Surrogate-model predictions

At the surrogate r²SCAN+rVV10 level, ZrRh3(111) [Pm-3m] with a ThRh3(111) [Pm-3m] overlayer shows a work of separation of 4.5 J/m².

At the surrogate r²SCAN+rVV10 level, ZrSe2(0001) [P-3m1] with a ThIr5(10-10) [P6/mmm] overlayer (remark: this method failed a lab check: work of separation) shows a work of separation of 1.9 J/m².

According to surrogate r²SCAN+rVV10, DyH2(111) [Fm-3m] with a Ta2C(01-11) [P-3m1] overlayer has a work of separation of 2.3 J/m².

At the surrogate r²SCAN+rVV10 level, TiTe2(0001) [P-3m1] with an Ac(111) [Fm-3m] overlayer shows a work of separation of 1.6 J/m².